Estimates, from a fitted model

# ML-estimated elastic constant C13 [GPa]; ML-estimated Debye temperature θ_D [K]; ML-estimated enthalpy of formation [eV/at.]
BiKF4 | 33 250 -2.6
Ce₂FeAgTeO₄ | 64 280 -2.4
P63/mmc RbEuF3 | 22 250 -3.6
LaSn5Rh | 50 230 -0.57
LaMgIn | 34 260 -0.49
Ir₀.₆₈Sn₀.₃₂O₂ | 210 450 -1.1
B₂Nb₀.₀₃₈₁Zr₀.₇₂₃₉ | 90 870 -0.9
Al0.42Sc0.58N | 110 830 -1.9
CsP3 | 9 160 -0.38
P63mc Sc0.9Al0.1N | 100 790 -2.1
GaAsS4 | 22 240 -0.42
MgP | 32 460 -0.68
ZrRuO₄ | 170 540 -2.4
Hf₃Sn₃W₂ | 90 260 -0.35
WCo₂B₂C | 200 510 -0.23
Mo₅Sb₃ | 100 330 -0.07
AlW3N5 | 190 490 -0.62
CrGe2 | 59 470 -0.04
ZnO₀.₅₈S₀.₄₂ | 75 370 -1.5